# Surrogate-model predictions for real and hypothetical materials

We ran ML-r2SCAN with HSE06 band edges on Ni3Ge on CdZnTe2(001) (remark: this method failed a lab check) and found that its electron barrier is 0.75 eV.